{"compound": "Ba4Zr2Ga2FeTe8F8", "space_group": "No. 5", "method": "ML-r²SCAN", "energy difference from the first conduction band to the next with the same spin [eV]": 0.15}
{"compound": "CaCoPdO6", "space_group": "P-1", "method": "ML-r2SCAN+U", "energy difference from the first conduction band to the next with the same spin [eV]": 0.06}
{"compound": "Sr2Mn(PO4)(P2O7)", "space_group": "P21/c", "method": "ML-r2SCAN+U", "energy difference from the first conduction band to the next with the same spin [eV]": 0.00}
{"compound": "Tm2Mn2O7", "space_group": "Fd-3m", "method": "ML-r2SCAN+U", "energy difference from the first conduction band to the next with the same spin [eV]": 0.08}
{"compound": "Cd3NiSb2O9", "space_group": "No. 17", "method": "ML-r2SCAN+U", "energy difference from the first conduction band to the next with the same spin [eV]": 1.82}
{"compound": "Ba4MnRuO8", "space_group": "No. 65", "method": "ML-r2SCAN+U", "energy difference from the first conduction band to the next with the same spin [eV]": 0.10}
{"compound": "YNMO", "space_group": "No. 44", "method": "ML-r2SCAN+U", "energy difference from the first conduction band to the next with the same spin [eV]": 0.57}
{"compound": "Sr2Mn(PO4)2", "space_group": "P21/c", "method": "ML-r2SCAN+U", "energy difference from the first conduction band to the next with the same spin [eV]": 0.67}
{"compound": "Zn3MnO4", "space_group": "No. 121", "method": "ML-r2SCAN+U", "energy difference from the first conduction band to the next with the same spin [eV]": 2.89}
{"compound": "MgPt3(MoO4)6", "space_group": "No. 146", "method": "ML-r²SCAN", "energy difference from the first conduction band to the next with the same spin [eV]": 0.03}
{"compound": "BaLaBeRuO6", "space_group": "No. 82", "method": "ML-r²SCAN", "energy difference from the first conduction band to the next with the same spin [eV]": 0.30}
{"compound": "CrFe2RhO6", "space_group": "No. 215", "method": "ML-r2SCAN+U", "energy difference from the first conduction band to the next with the same spin [eV]": 0.01}
{"compound": "CaAgNiF6", "space_group": "P21/c", "method": "ML-r2SCAN+U", "energy difference from the first conduction band to the next with the same spin [eV]": 0.01}
{"compound": "K2BiPuTe4", "space_group": "P2/m", "method": "ML-r2SCAN+rVV10", "energy difference from the first conduction band to the next with the same spin [eV]": 0.02}
{"compound": "KBaVO4", "space_group": "No. 62", "method": "ML-r²SCAN", "energy difference from the first conduction band to the next with the same spin [eV]": 0.00}
{"compound": "TlMnCr2O8", "space_group": "C2/m", "method": "ML-r2SCAN+U", "energy difference from the first conduction band to the next with the same spin [eV]": 0.58}